Output of a DFT surrogate for possibly hypothetical materials

| Compound | Space group | Method | Remark | Predicted VBM–CBM gap [eV] |
|---|---|---|---|---|
| LaBi3O6 | P4bm | ML-HSE06 hybrid DFT | - | 2.4 |
| hafnium thorium nickel carbide HfTh6NiC4 | Cm | ML-HSE06 hybrid DFT | - | 0.0 |
| Ga7Cd16Ag8AsS32 | Cm | ML-HSE06+D3 | - | 1.7 |
| Li2GaAlS4 | P1 | ML-HSE06 hybrid DFT | - | 4.4 |
| Ti3Ba2B2O11 | P2_1 | ML-DD-r2SCANH with spin-orbit coupling | - | 5.1 |
| barium manganese tungsten oxide Ba2MnWO6 | Fm-3m | ML-GW (G0W0 from r2SCAN) | - | 3.1 |
| MgCaTeO5 | C2/c | ML-HSE06 hybrid DFT | - | 4.3 |
| cadmium aluminum protactinium oxide Cd2AlPaO6 | R3 | ML-HSE06 hybrid DFT | - | 4.1 |
| zinc beryllium telluride ZnBe2Te3 | Ima2 | ML-HSE06 hybrid DFT | - | 2.7 |
| tin sulfide Sn3S | P4/mmm | ML-HSE06 hybrid DFT | - | 0.0 |
| lead platinum germanide PbPtGe | Pnma | ML-HSE06 hybrid DFT | - | 0.0 |
| neodymium yttrium scandium oxide NdYSc2O6 | Pmn2_1 | ML-DD-RSH-CAM with spin-orbit coupling | 4f levels left out | 7.4 |